According to ML-r²SCAN, amorphous Hf0.92Y0.08O0.603N0.905 (remark: a learned potential made the glass) has a static dielectric constant of 25.
At the ML-r²SCAN level, amorphous 21.2Al2O3-36.4GeO2-26.7CaO-15.8SiO2 (mol%) (remark: a learned potential made the glass) shows a static dielectric constant of 8.
At the ML-r²SCAN level, amorphous Si83B17 oxynitride with 76% N (remark: a learned potential made the glass) shows a static dielectric constant of 7.1.
At the ML-r²SCAN level, amorphous As35Si25Se40 (remark: a learned potential made the glass) shows a static dielectric constant of 8.
At the ML-r²SCAN level, amorphous Si56Fe44 (ρ = 2.384 g/cm³) (remark: a learned potential made the glass) shows a static dielectric constant of 18.
According to ML-r²SCAN, amorphous 41.5ZnO-17In2O3-32.7HfO2-8.8Ga2O3 (mol%) (remark: a learned potential made the glass) has a static dielectric constant of 16.
At the ML-r²SCAN level, amorphous 65.8SiO2-22.8Al2O3-11.4B2O3 (mol%) (remark: a learned potential made the glass) shows a static dielectric constant of 4.7.
According to ML-r²SCAN, amorphous 65.3Ta2O5-30.5HfO2-4.2La2O3 (mol%) (remark: a learned potential made the glass) has a static dielectric constant of 19.
At the ML-r²SCAN level, amorphous Hf0.42Zr0.36Al0.22O0.985N0.604 (remark: a learned potential made the glass) shows a static dielectric constant of 22.
At the ML-r²SCAN level, amorphous 75.4SiO2-19.9ZnO-4.7Al2O3 (mol%) (remark: a learned potential made the glass) shows a static dielectric constant of 5.1.
According to ML-r²SCAN, amorphous Hf73Mg27 oxide (remark: a learned potential made the glass) has a static dielectric constant of 18.
According to ML-r²SCAN, amorphous Co43N32H16Ga9 (ρ = 2.526 g/cm³) (remark: a learned potential made the glass) has a static dielectric constant of 15.